Estimates, from a fitted model

# ML-estimated enthalpy of formation [eV/atom]; ML-estimated room-temperature thermal conductivity [W/(cm K)]; ML-estimated shear modulus [GPa]; ML-estimated highest phonon frequency [cm⁻¹]; ML-estimated melting point [K]
KBrF₂ | -1.80 0.0095 9.0 428 496
Hg₆Sb₂As₂O₉ | -0.92 0.0106 16.9 707 795
CGa₂O₄ | -1.90 0.0369 40.5 1434 1257
Co₃Se₂ | -0.25 0.0285 42.0 287 1246
SbAu₃O₆ | -0.52 0.052 41.9 688 1096
NiLiBr₃ | -1.11 0.0148 10.4 322 836
Ir₃Ce₂Ca | -0.74 0.060 38.0 226 1790
SiAgS | -0.29 0.0089 23.1 510 1023